GdAlTe₂O₆ in Ima2
functional: ML-r2SCAN meta-GGA
ΔH_f: -2.21 eV atom⁻¹

LaScNbAl₃O₁₀ (010) surface in C2/c, from the bulk band edges
functional: ML-HSE06 hybrid DFT
valence band maximum below the vacuum level: 8.08 eV

a-Hf₂₆.₇Te₄.₄Al₂.₇O₆₆.₂
functional: ML-r2SCAN with HSE06's shift
remark: a learned potential made the glass; this method failed a lab check
estimated Tauc-plot optical bandgap: 4.48 eV

Sr₂YGaO₅ (010) surface in Cc, from the bulk band edges
functional: ML-HSE06 hybrid DFT
valence band maximum below the vacuum level: 6.27 eV

Au (110)–1L arsenene interface
functional: ML-r2SCAN+rVV10
rigid work of separation: 1.00 J/m^2

Tl₄GeSiS₆ in P1
functional: ML-HSE06 hybrid DFT
estimated VBM–CBM gap: 2.41 eV

Y4O4Sr3 in P321, (11-20) surface
functional: ML-r2SCAN meta-GGA
surface formation energy: 0.69 J/m^2

InP/In0.5625Ga0.4375As on In0.75Al0.25As(001)
functional: ML-HSE06 with spin–orbit coupling
remark: this method failed a lab check
conduction band offset (In₀.₅₆₂₅Ga₀.₄₃₇₅As relative to InP): -0.37 eV

PaSn15BrO26 in C2/c
functional: ML-r2SCAN+rVV10
effective mass of a hole (m*_h): 3.3 m_e

Sm₃OSF₅ in Pm
functional: ML-r2SCAN meta-GGA
rigidity modulus: 52 GPa

trigonal Ge₂Sb₂Te₅ (0001) on orthorhombic Ag₃PS₄ (100), lattice match 2
functional: ML-r2SCAN+rVV10 with HSE06 band edges
valence band offset (Ge₂Sb₂Te₅ relative to Ag₃PS₄): 0.94 eV

amorphous boron-nitrogen (44 at.% B and 56 at.% N, 2.973 g/cm3)
functional: ML-r2SCAN+rVV10
remark: a learned potential made the glass
ΔE_f: -1.00 eV atom⁻¹

Ho3Pt2 in P4/mbm
functional: ML-r2SCAN meta-GGA
bulk modulus B: 95 GPa

GaAlBi₂ (110) surface in P-4m2
functional: ML-r2SCAN meta-GGA
r²SCAN adsorption energy of CO: -0.54 eV

a-SiO₂/a-HfO₂ (oxide layer: 50% Ag + 50% Sc, 10.9×10¹⁴ cations/cm²)
functional: ML-r2SCAN meta-GGA
remark: a learned potential made the glass; this method failed a lab check; the HfO2 is largely crystalline
change in threshold voltage: -0.736 V

Hf₅Ga₂C₃ in R-3m
functional: ML-HSE06 hybrid DFT
estimated VBM–CBM gap: 0.00 eV

LiBe₂BS₄ in Pmc2₁
functional: an ML model of an optimally tuned hybrid with spin-orbit coupling
estimated VBM–CBM gap: 4.90 eV

SrCu4Au8 in I4/mmm, neutral Sr vacancy, Sr-rich
functional: ML-r2SCAN meta-GGA
defect formation energy: 3.49 eV

Rb4Gd5Tl6Br25 in Pmmn, (001) surface
functional: ML-r2SCAN meta-GGA
valence band maximum below the vacuum level: 6.40 eV

Ge8Te7S in P-1, (001) surface
functional: ML-r2SCAN+D4
valence band maximum below the vacuum level: 4.69 eV

film of rhombohedral Al₂O₃ (0001) on cubic LiBr (100)
functional: ML-r2SCAN+rVV10
remark: this method failed a lab check
work of separation per unit area: 1.04 J/m^2

SrNdAlGeO₆ in R3
functional: ML-r2SCAN+D4
rigidity modulus: 117 GPa

CoPd in C2/m, (201) surface
functional: ML-r2SCAN meta-GGA
surface formation energy: 1.77 J/m^2

amorphous Y2O3 on monolayer WSe2
functional: ML-r2SCAN with hybrid band edges
remark: a learned potential made the glass; this method failed a lab check
conduction-band offset ΔE_c (Y₂O₃ minus WSe₂): 2.63 eV

YMn₄C₃ in Pm
functional: ML-r2SCAN meta-GGA
ρ(300 K): 83 uOhm cm

amorphous gallium-germanium-tellurium-sulfur (22 at.% Ga, 22 at.% Ge, 17 at.% Te and 39 at.% S)
functional: an ML model of a learned potential
specific mass: 4.07 g cm⁻³

P63/mmc YSF(10-10) on F-43m GaSb(110)
functional: ML-r2SCAN+rVV10 with HSE06 band edges
valence band offset (YSF relative to GaSb): -2.59 eV

ZrVRh₆ (111) surface in P4/mmm
functional: ML-r2SCAN meta-GGA
surface formation energy: 2.55 J/m^2

a-ZrO₂ with a crystalline Nb₃Hf overlayer
functional: ML-r2SCAN meta-GGA
remark: a learned potential made the glass
unrelaxed work of adhesion: 3.61 J/m^2

LiMgCr3B2F18 in Pm
functional: ML-r2SCAN meta-GGA
optical permittivity ε_opt: 2.20

film of orthorhombic PdF₄ (110) on tetragonal SnO₂ (100), lattice match 2
functional: ML-r2SCAN+rVV10
remark: this method failed a lab check
work of separation per unit area: 1.00 J/m^2

film of hexagonal BaTiSi₃O₉ (0001) on orthorhombic FeSe₂ (010), lattice match 3
functional: ML-r2SCAN+rVV10
remark: this method failed a lab check
work of separation per unit area: 1.01 J/m^2